# ML estimates for known or invented materials (not simulated directly)

formula  space group  system  method  remark  result
Ta₂Se/ML HfSe₂ contact  -  -  ML-r²SCAN+rVV10 with HSE06 band edges  this method failed a lab check  barrier height Φ_Bn 0.2 eV
rock salt-type LiF(001) with a Pb(111) overlayer  -  -  ML-r²SCAN+rVV10 with HSE06 band edges  -  barrier height Φ_Bn 6.0 eV
zircon-type HfSiO₄(100) with a La(111) overlayer  -  -  ML-r²SCAN+rVV10 with HSE06 band edges  -  barrier height Φ_Bn 1.9 eV
Ag₆Mg₂B₅SbO₁₅  P2₁, #4  -  ML-hybrid DFT (HSE06)  -  estimated electronic band gap 2.4 eV
elemental bismuth  Fd-3m, #227  dilute In impurity  ML-DFT (r2SCAN)  -  heat of solution with respect to the pure elemental solute 0.2 eV
Ti₂InYSb₂O₁₂  P2/c, #13  -  ML-DFT (r2SCAN)  -  shear modulus 78 GPa
SnZrTl₂S₄  P2/c, #13  -  ML-DFT (r2SCAN)  -  high-frequency dielectric constant ε_∞ (r2SCAN) 11
GaCrPuBO₈  Cmcm, #63  -  ML-hybrid DFT (HSE06)  -  estimated electronic band gap 2.0 eV
AlLi₃Te₃ (110) surface  Cmc2₁, #36  -  ML-DFT (r2SCAN)  -  E_vac − E_VBM 5.5 eV
InGaSb (12.5% In)–InAlAs (56.25% In) heterointerface, pseudomorphic on InP(001)  -  -  ML-HSE06+SOC  this method failed a lab check  valence-band edge of In₀.₁₂₅Ga₀.₈₇₅Sb above that of In₀.₅₆₂₅Al₀.₄₃₇₅As 1.2 eV
Lu₅Si₉N₁₇  P-42m, #111  -  ML-r²SCANh  -  estimated electronic band gap 3.6 eV
cubic BaO(100) grown on cubic LaP(100)  -  -  ML-r²SCAN+rVV10 with HSE06 band edges  -  valence-band edge of BaO above that of LaP -2.3 eV
TaGe2 on ZnO(10-10)  -  -  ML-DFT (r2SCAN)  -  interfacial energy 1.2 J m-2
NiHf₄Ge₄ (102) surface  Pnma, #62  -  ML-DFT (r2SCAN)  -  WF 4.2 eV
Ru  P63/mmc  dilute Rh solute  ML-DFT (r2SCAN)  -  heat of solution with respect to the pure elemental solute 0.0 eV
Mn₂NiCa₂  Cmcm, #63  -  ML-DFT (r2SCAN)  -  estimated electronic band gap 0.0 eV